Neither calculated nor measured, every value below is a machine-learned model's estimate of what the named method would find. Some random noise has been added.

In this work, the binding energy E_b (energy cost of separating the pair) for neutral pair from neutral constituents for Ba on Si's site next to interstitial Mn in diamond cubic Si (Fd-3m) at the ML-HSE06 hybrid DFT level is 2.3 eV.
Going by ML-HSE06 hybrid DFT, the pairing energy for neutral pair from neutral constituents (positive means attraction) for a substitutional vanadium impurity at the germanium site neighboring interstitial silver in zincblende Si0.5Ge0.5 (No. 216, ordered alloy phase) should be 1.93 eV.
For Nb on Ge's site next to interstitial Na in zinc-blende SiGe (F-43m, an ordered alloy), the pair binding energy for neutral defects (> 0 is attractive) expected from ML-HSE06 hybrid DFT is 0.7 eV.
If you need the E_bind (positive if bound) for neutral pair from neutral constituents for the Na–In complex (Na(Si)–In(Si)) in diamond cubic silicon, ML-HSE06 hybrid DFT gives about 1.6 eV.
